Machine-learning estimates, not calculations

{"formula": "β-Ga2O3", "case": "Ag_Ga-F_O pair", "xc": "estimated HSE06", "remark": "shallow levels aren't counted", "depth of the +1/0 level below the CBM [eV]": 3.17}